# Learned estimates of DFT results for possibly hypothetical materials (not calculations)

GeTiO4 (C2/c, No. 15); ML-r2SCAN, of the electrons alone, at long wavelengths; refractive index 2.1
ordered Cd0.5Zn0.5SiAs2 (Pnnm, No. 58); ML-HSE06; refractive index 3.3
Cu2PoO4 (I41/a); ML-HSE06; refractive index 2.5
AgZn2GaTe4 (I-42m); ML-r2SCANh, of the electrons alone, at long wavelengths; refractive index 2.8
CaV2O(PO4)2 (Pnma, No. 62); ML-r2SCAN+U and HSE06; refractive index 1.8
BiFeTe3 (R3c); ML-HSE06, of the electrons alone, at long wavelengths; refractive index 4.5
CaLa3Mg7Nb5N6O16 (P-1, No. 2); ML-r2SCAN, of the electrons alone, at long wavelengths; refractive index 2.3
AcGa3OF10 (P63mc, No. 186); ML-HSE06; refractive index 1.52
Na4La12Nb3BiO24 (R-3c, No. 167); ML-HSE06; refractive index 2.2
Sr4Bi2W3SO9 (R-3m, No. 166); ML-r2SCAN, of the electrons alone, at long wavelengths; refractive index 2.6
Rb6Ge2O7 (P21/c, No. 14); ML-r²SCAN; refractive index 1.63
bismuth yttrium oxide BiYO3 (R3m, No. 160); ML-HSE06; refractive index 2.0